Neural-network predictions for materials that may not exist (not calculations):

YSn3 contact on ZnO(0001) by ML-r2SCAN with HSE06 band edges (remark: this method failed a lab check) => n-type Schottky barrier -0.3 eV